- amorphous Si81Al11Ti8 oxide: ML-r²SCAN (remark: a learned potential made the glass) static k value 4.46
- amorphous Ca58Cu42 oxide: ML-r²SCAN (remark: a learned potential made the glass) static k value 13.4
- amorphous tin sodium zirconium oxide (Sn₀.₆₂Na₀.₂₁Zr₀.₁₇O₁.₆₈₅): ML-r²SCAN (remark: a learned potential made the glass) static k value 14.5
- amorphous Si₂₆Mg₇.₆Al₅Sr₃.₄O₃₃.₁N₂₅: ML-r²SCAN (remark: a learned potential made the glass) static k value 8.4
- amorphous gallium zinc germanium oxide (Ga₀.₄₅Zn₀.₃₄Ge₀.₂₁O₁.₄₃₅): ML-r²SCAN (remark: a learned potential made the glass) static k value 11.1
- amorphous aluminum tantalum hafnium oxide (Al₀.₅₂Ta₀.₃₁Hf₀.₁₇O₁.₈₉₅): ML-r²SCAN (remark: a learned potential made the glass) static k value 13.2
- amorphous titanium aluminum oxide (Ti₀.₅₅Al₀.₄₅O₁.₇₇₅): ML-r²SCAN (remark: a learned potential made the glass) static k value 18.7
- amorphous boron silicon niobium oxide (B₀.₅Si₀.₃₈Nb₀.₁₂O₁.₈₁): ML-r²SCAN (remark: a learned potential made the glass) static k value 4.61
- amorphous Al48Ti20Hf19La13 oxide: ML-r²SCAN (remark: a learned potential made the glass) static k value 16.1
- amorphous calcium hafnium titanium zirconium oxide (Ca₀.₄Hf₀.₃Ti₀.₂₄Zr₀.₀₆O₁.₆): ML-r²SCAN (remark: a learned potential made the glass) static k value 17.9
- amorphous Ti76Mg18Si6 oxide: ML-r²SCAN (remark: a learned potential made the glass) static k value 24.2
- amorphous tungsten tantalum titanium oxide (W₀.₅₄Ta₀.₃₂Ti₀.₁₄O₂.₇): ML-r²SCAN (remark: a learned potential made the glass) static k value 14.5
- amorphous tin tungsten gallium oxide (Sn₀.₅₈W₀.₂₄Ga₀.₁₈O₂.₁₅): ML-r²SCAN (remark: a learned potential made the glass) static k value 13.3
- amorphous La44Sr33Zr23 oxide: ML-r²SCAN (remark: a learned potential made the glass) static k value 21.0
- amorphous Ba-Nb-O (cation ratio Ba:Nb = 89:11): ML-r²SCAN (remark: a learned potential made the glass) static k value 17.5
- amorphous Sb72Mg28 oxide: ML-r²SCAN (remark: a learned potential made the glass) static k value 13.1
- amorphous barium zirconium hafnium oxide (Ba₀.₃₈Zr₀.₃₄Hf₀.₂₈O₁.₆₂): ML-r²SCAN (remark: a learned potential made the glass) static k value 17.0
- amorphous Na42Y39Lu10Si9 oxide: ML-r²SCAN (remark: a learned potential made the glass) static k value 12.7
- amorphous Ti56La44 oxide: ML-r²SCAN (remark: a learned potential made the glass) static k value 25.5
- amorphous boron sodium oxide (B₀.₇₂Na₀.₂₈O₁.₂₂): ML-r²SCAN (remark: a learned potential made the glass) static k value 5.15
- amorphous zirconium niobium yttrium tungsten oxide (Zr₀.₃₆Nb₀.₃₆Y₀.₂W₀.₀₈O₂.₁₆): ML-r²SCAN (remark: a learned potential made the glass) static k value 21.1
- amorphous Nb59Bi35Ti6 oxide: ML-r²SCAN (remark: a learned potential made the glass) static k value 27.8
- amorphous Nb-Te-O (cation ratio Nb:Te = 84:16): ML-r²SCAN (remark: a learned potential made the glass) static k value 25.2
- amorphous Hf61La19Si14Zr6 oxide: ML-r²SCAN (remark: a learned potential made the glass) static k value 18.0
- amorphous aluminum boron sodium lead oxide (Al₀.₆₅B₀.₁₉Na₀.₁₁Pb₀.₀₅O₁.₃₆₅): ML-r²SCAN (remark: a learned potential made the glass) static k value 7.7
- amorphous Ta-Ge-O (cation ratio Ta:Ge = 78:22): ML-r²SCAN (remark: a learned potential made the glass) static k value 15.4
- amorphous Si₂₆.₄B₇.₉Y₅.₁O₃₇.₆N₂₃.₁: ML-r²SCAN (remark: a learned potential made the glass) static k value 7.12
- amorphous germanium niobium barium potassium oxide (Ge₀.₆₂Nb₀.₂Ba₀.₁₁K₀.₀₇O₁.₈₈₅): ML-r²SCAN (remark: a learned potential made the glass) static k value 9.7
- amorphous yttrium titanium oxide (Y₀.₆₉Ti₀.₃₁O₁.₆₅₅): ML-r²SCAN (remark: a learned potential made the glass) static k value 20.9
- amorphous boron calcium phosphorus oxide (B₀.₅₆Ca₀.₂₃P₀.₂₁O₁.₅₉₅): ML-r²SCAN (remark: a learned potential made the glass) static k value 6.06
- amorphous zinc germanium gallium oxide (Zn₀.₇₄Ge₀.₁₆Ga₀.₁O₁.₂₁): ML-r²SCAN (remark: a learned potential made the glass) static k value 11.7
- amorphous hafnium tantalum niobium yttrium oxide (Hf₀.₃₄Ta₀.₂₇Nb₀.₂₁Y₀.₁₈O₂.₁₅): ML-r²SCAN (remark: a learned potential made the glass) static k value 19.6